Estimates from a network trained on simulations for real and hypothetical materials.

Task: estimate the ML-DFT (r2SCAN) result for Ta4BeB (P4/mcc).
Answer: worst-axis ρ0λ 20 ×10⁻¹⁶ Ω m²

Task: estimate the ML-DFT (r2SCAN) result for Zn₃₉Cr₂Cu₁₂Ir₃ (Pm).
Answer: worst-axis ρ0λ 29 ×10⁻¹⁶ Ω m²

Q: What does ML-DFT (r2SCAN) give for SrLi₅Rh₂ (Immm)?
A: The worst-axis ρ0λ is 30 ×10⁻¹⁶ Ω m².

Task: estimate the ML-DFT (r2SCAN) result for NiZnAlIr₄ (Imma).
Answer: worst-axis ρ0λ 21 ×10⁻¹⁶ Ω m²

Q: What does ML-r²SCAN+rVV10 give for YMnBi (P6₃/mmc)?
A: The worst-axis ρ0λ is 53 ×10⁻¹⁶ Ω m².

Q: What does ML-DFT (r2SCAN) give for BaAg₂C (Pmm2)?
A: The worst-axis ρ0λ is 54 ×10⁻¹⁶ Ω m².

Q: What does ML-DFT (r2SCAN) give for ScCo₆Si₄ (P-6m2)?
A: The worst-axis ρ0λ is 33 ×10⁻¹⁶ Ω m².

Q: What does ML-DFT (r2SCAN) give for Ga₂Ir₅SnB₂ (Imm2)?
A: The worst-axis ρ0λ is 50 ×10⁻¹⁶ Ω m².

Q: What does ML-DFT (r2SCAN) give for CoFe₃ (Pmmm)?
A: The worst-axis ρ0λ is 11 ×10⁻¹⁶ Ω m².

Q: What does ML-r²SCAN+rVV10 give for La₆FeBi₂ (Amm2)?
A: The worst-axis ρ0λ is 67 ×10⁻¹⁶ Ω m².

Q: What does ML-DFT (r2SCAN) give for SrRuIrAs2 (I-4m2)?
A: The worst-axis ρ0λ is 29 ×10⁻¹⁶ Ω m².

Q: What does ML-DFT (r2SCAN) give for Sc₃Rh₄Cd (R-3m)?
A: The worst-axis ρ0λ is 16 ×10⁻¹⁶ Ω m².

Task: estimate the ML-DFT (r2SCAN) result for LaYCo₄Ge₄ (P4/mmm).
Answer: worst-axis ρ0λ 22 ×10⁻¹⁶ Ω m²

Task: estimate the ML-r²SCAN+rVV10 result for TaNbCTe₂ (P3m1).
Answer: worst-axis ρ0λ 199 ×10⁻¹⁶ Ω m²

Q: What does ML-DFT (r2SCAN) give for Y₇Cr₃Pd₂₃Rh₁₄ (Cmcm)?
A: The worst-axis ρ0λ is 29 ×10⁻¹⁶ Ω m².

Q: What does ML-DFT (r2SCAN) give for Ti₄MnAu₃ (P4mm)?
A: The worst-axis ρ0λ is 38 ×10⁻¹⁶ Ω m².

Task: estimate the ML-DFT (r2SCAN) result for Li₂V₆IrPt₂ (P2₁).
Answer: worst-axis ρ0λ 43 ×10⁻¹⁶ Ω m²

Q: What does ML-DFT (r2SCAN) give for Ag₃Hf₃S₈ (R-3m)?
A: The worst-axis ρ0λ is 57 ×10⁻¹⁶ Ω m².

Task: estimate the ML-DFT (r2SCAN) result for PaTaMn₄Al₃Mo (Cm).
Answer: worst-axis ρ0λ 47 ×10⁻¹⁶ Ω m²

Task: estimate the ML-DFT (r2SCAN) result for V₂As₂Ir (P-3m1).
Answer: worst-axis ρ0λ 29 ×10⁻¹⁶ Ω m²

Task: estimate the ML-DFT (r2SCAN) result for Mn₂RhIr₆ (C2/m).
Answer: worst-axis ρ0λ 18 ×10⁻¹⁶ Ω m²

Q: What does ML-r²SCAN+U give for PdAg₂F (P-6m2)?
A: The worst-axis ρ0λ is 103 ×10⁻¹⁶ Ω m².

Q: What does ML-DFT (r2SCAN) give for FeCuIr₂ (I4/mmm)?
A: The worst-axis ρ0λ is 15 ×10⁻¹⁶ Ω m².

Task: estimate the ML-DFT (r2SCAN) result for Ti₃Rh₂Cd₃ (P-62m).
Answer: worst-axis ρ0λ 24 ×10⁻¹⁶ Ω m²